I-42d ZnGeP2(110) on P3121 AlAsO4(01-12); ML-r2SCAN+rVV10 with HSE06 band edges; valence-band edge of the film above that of the substrate 3.60 eV